These calculated values have been blurred a little, so none is exact

According to approximate HSE06, the oxygen–oxygen complex (OC–OC) in cubic diamond (carbon) has a binding energy (positive if they attract) (O_C(0) + O_C(+1) → O_C–O_C(+1)) of 5.22 eV.
According to approximate HSE06, the zirconium–germanium complex (ZrAl–GeAl) in sapphire (aluminum(III) oxide) has a transition level above valence band (0/-1) of 7 eV.
At the approximate HSE06 level, C on O's site next to a vacancy of O in HfO2 (space group Pca21) (remark: the host may rearrange around C_O–v_O(+6); C_O–v_O(+6) may not be converged; the host may rearrange around C_O(+4)) shows a binding energy (positive if they attract) (C_O(+4) + v_O(+2) → C_O–v_O(+6)) of -0.18 eV.
At the approximate HSE06 level, Li on Al's site next to Zn on Al's site in wurtzite AlN (space group P63mc) shows a transition level above valence band (-2/-3) of 3.1 eV.
At the approximate HSE06 level, the vacancy–vacancy complex (VO–VO) in sinoite (disilicon dinitride oxide) shows a transition level above valence band (+2/0) of 1.28 eV.
At the approximate HSE06 level, the fluorine–calcium complex (FO–CaGa) in monoclinic gallium sesquioxide shows a binding energy (positive if they attract) (between neutral defects) of 4.54 eV.
According to approximate HSE06, the phosphorus–beryllium complex (PN–BeGa) in wurtzite gallium mononitride (space group P6$_3$mc) (remark: Be_Ga–P_N(+5) can rearrange into a lower defect; Be_Ga–P_N(+5) has rearranged away from the named sites; Be_Ga–P_N(+5) may not be converged; Be_Ga–P_N can rearrange into a lower defect) has a binding energy (positive if they attract) (Be_Ga(0) + P_N(+1) + 4 h⁺ → Be_Ga–P_N(+5)) of 3.34 eV.
At the approximate HSE06 level, the vacancy–hafnium complex (VZn–HfIn) in indium gallium zinc oxide (InGaZnO$_4$) (space group P2/m) (chemically ordered alloy) (remark: the host may rearrange around Hf_In–v_Zn(+1); the host may rearrange around v_Zn(0)) shows a binding energy (positive if they attract) (Hf_In(+1) + v_Zn(0) → Hf_In–v_Zn(+1)) of 0.32 eV.
At the approximate HSE06 level, the silicon–nitrogen complex (SiHf–NO) in zircon-type hafnium(IV) silicate shows a binding energy (positive if they attract) (N_O(+1) + Si_Hf(0) → N_O–Si_Hf(+1)) of 1.43 eV.
At the approximate HSE06 level, the nitrogen–gallium complex (NO–GaZr) in monoclinic zirconium(IV) oxide (remark: Ga_Zr–N_O(+6) may not be converged) shows a transition level above valence band (+6/+4) of 0.61 eV.
According to approximate HSE06, the nitrogen–carbon complex ($\mathrm{N_{i}}$–$\mathrm{C_{Si}}$) in 4H-carborundum (space group P6$_3$mc) (remark: C_Si–N_i(+1) can rearrange into a lower defect; the host may rearrange around C_Si–N_i(+1); C_Si–N_i can rearrange into a lower defect; N_i can rearrange into a lower defect) has a binding energy (positive if they attract) (C_Si(0) + N_i(+1) → C_Si–N_i(+1)) of 2.12 eV.
According to approximate HSE06, the niobium–nitrogen complex (NbSn–NO) in rutile tin(IV) oxide has a transition level above valence band (+1/0) of 1.66 eV.
According to approximate HSE06, Ti migration by the interstitial mechanism in YOF (space group R-3m) (rhombohedral, charge +2, unpaired electrons: 2) (remark: 1 of the search's elastic bands or relaxations gave no result, which could hide a lower path; r2SCAN's barrier changed by +0.44 eV from the smaller supercell to the larger, so it may not be converged in the cell's size; In r2SCAN the search met a form with two or more host atoms on other elements' sites, 3.8 eV under the path's top) has a migration barrier (within the (0 0 1) plane) of 4.51 eV.
At the approximate HSE06 level, the silicon–nitrogen complex (SiAl–NO) in rhombohedral lanthanum aluminium oxide shows a binding energy (positive if they attract) (Fermi level at mid-gap) of 0.59 eV.
At the approximate HSE06 level, F on O's site next to Sc on Hf's site in HfZrO4 (space group Pc) (an ordered alloy) shows a transition level above valence band (+1/0) of 0.63 eV.
At the approximate HSE06 level, the fluorine–zinc complex ($\mathrm{F_{i}}$–$\mathrm{Zn_{Si}}$) in diamond cubic elemental silicon (space group Fd$\bar{3}$m) shows a binding energy (positive if they attract) (Zn_Si(-1) + F_i(+1) → Zn_Si–F_i(0)) of 1.72 eV.
According to approximate HSE06, the copper–carbon complex ($\mathrm{Cu_{i}}$–$\mathrm{C_{Si}}$) in alpha-quartz silicon(IV) oxide (space group P3$_2$21) (remark: C_Si–Cu_i(-2) can rearrange into a lower defect; the host may rearrange around C_Si–Cu_i(-2); some electrons of C_Si–Cu_i(-2) may be the host's own; C_Si–Cu_i can rearrange into a lower defect; the host may rearrange around Cu_i(-1)) has a binding energy (positive if they attract) (C_Si(0) + Cu_i(-1) + e⁻ → C_Si–Cu_i(-2)) of 1.86 eV.
At the approximate HSE06 level, the nitrogen–lanthanum complex (NO–LaZr) in zirconium(IV) silicate (ZrSiO$_4$) (space group I4$_1$/amd) (remark: La_Zr–N_O(+4) may not be converged; the host may rearrange around La_Zr–N_O(+4); N_O(+5) can rearrange into a lower defect; N_O(+5) may not be converged; the host may rearrange around N_O(+5)) shows a binding energy (positive if they attract) (La_Zr(-1) + N_O(+5) → La_Zr–N_O(+4)) of 1.8 eV.
At the approximate HSE06 level, the oxygen–carbon complex (OP–CP) in zinc-blende indium monophosphide shows a binding energy (positive if they attract) (Fermi level at the conduction band's bottom) of 0.63 eV.
At the approximate r2SCAN level, diffusion of oxygen-site carbon via oxygen vacancies in bixbyite scandium sesquioxide (space group Ia$\bar{3}$) (q=0) shows a migration barrier (in all three dimensions) of 2.06 eV.
According to approximate r2SCAN, diffusion of gallium-site germanium via gallium vacancies in zinc-blende gallium(III) antimonide (space group F$\bar{4}$3m) (q=-2) has a migration barrier (in all three dimensions) of 1.66 eV.
According to approximate HSE06, N migration by the vacancy mechanism in ZnO (space group P63mc) (wurtzite, on O's site, paired with a vacancy of O, charge +1) has a migration barrier (within the (0 0 1) plane) of 1.53 eV.
At the approximate HSE06 level, nitrogen substituting for oxygen (NO) in cubic yttrium sesquioxide shows a transition level above valence band (+4/+2) of 1.6 eV.
At the approximate HSE06 level, the arsenic–aluminum complex (AsGe–AlGe) in rutile germanium(IV) oxide (space group P4$_2$/mnm) shows a binding energy (positive if they attract) (between neutral defects) of 3.46 eV.
At the approximate HSE06 level, the zinc–cadmium complex (ZnGa–CdGa) in zinc-blende gallium monophosphide shows a binding energy (positive if they attract) (Cd_Ga(-1) + Zn_Ga(-1) + 2 h⁺ → Cd_Ga–Zn_Ga(0)) of 0.23 eV.